These notes report only estimates from a machine-learned model of what the named methods would give, not calculations or measurements. Some random noise has been added.

The interfacial dopant segregation energy for the amorphous Mg0.8Al0.2O1.1/Si(001) interface with the Nb interstitial (remark: an idealized interface; a learned potential made the glass), according to estimated r2SCAN, is 1.1 eV.
Estimated r2SCAN | Ge substituting for Si at the plane of contact between IrO2 (rutile type) and Si(110) (remark: an idealized interface) | interfacial dopant segregation energy | about -0.11 eV
Estimated r2SCAN | Te at a site normally held by Si where amorphous Si0.6Ca0.4O1.16N0.29 meets SiGe(001) (remark: an idealized interface; a learned potential made the glass) | best-site segregation energy | about -0.74 eV
Next is one Al atom in place of a host Si atom at the interface of SiGe(001) with an overlayer of V (bcc) (remark: an idealized interface), where estimated r2SCAN puts the segregation energy per dopant atom at -1.3 eV.
The best-site segregation energy (interface minus semiconductor interior) for a single Ag interstitial at the interface between Na and SiGe(110) (remark: an idealized interface), according to estimated r2SCAN, is about -2.1 eV.
The estimated r2SCAN segregation energy (energy change on moving the dopant from inside the semiconductor to its most stable interface site) for a single Zn interstitial at an interface site in the amorphous SiO2/Si(001) stack (remark: an idealized interface; a learned potential made the glass) is about -0.5 eV.
The entry for one Cr atom in an interstitial position placed at the Cu-on-Si(111) interface (remark: an idealized interface) records the estimated r2SCAN best-site segregation energy (interface minus semiconductor interior) as about -1.7 eV.
The table lists the estimated r2SCAN segregation energy (negative when the best interface site is more stable than a site inside the semiconductor) for substitutional S in the interfacial region of amorphous Al0.5Ca0.5O0.91N0.23/Si3Ge(001) (remark: an idealized interface; a learned potential made the glass) as about -1.4 eV.
The estimated r2SCAN value of the dopant segregation energy (best interface site relative to the semiconductor interior, negative if the interface is preferred) for the In-on-Si substitution sitting between the YB2 film and the Si(111) surface (remark: an idealized interface) is -0.7 eV.
Estimated r2SCAN | vanadium at an interstitial site at an interface site in the TaB2/SiGe(110) stack (remark: an idealized interface) | dopant segregation energy (positive if the dopant prefers the semiconductor interior to every interface site) | -2.4 eV
The minimum segregation energy (interface minus semiconductor interior, at the most favourable site) that estimated r2SCAN assigns to the Be-on-Ge substitution placed at the HfSi-on-Ge(110) interface (remark: an idealized interface) is -1.1 eV.
For reference, the estimated r2SCAN segregation energy for C occupying one Si site at the plane of contact between LaCu2 (relaxed from COD 1524225) and SiGe(001) (remark: an idealized interface) is -1.9 eV.
In estimated r2SCAN, the bulk-to-interface transfer energy (dopant energy at the best interface site minus that in the semiconductor) associated with an extra N atom between lattice sites at the interface of ScPd2Ga on Si(001) (remark: an idealized interface) is -1.2 eV.
The estimated r2SCAN functional places the interface segregation energy for the Sb_Ge substitutional defect placed at the HfSi2-on-Ge(001) interface (remark: an idealized interface) at -1.49 eV.
In the case of one Fe atom in an interstitial position at an interface site in the PtGe2 (CaCl2 type)/Ge(111) stack (remark: an idealized interface), the segregation energy (negative when the best interface site is more stable than a site inside the semiconductor) from estimated r2SCAN is -2.1 eV.
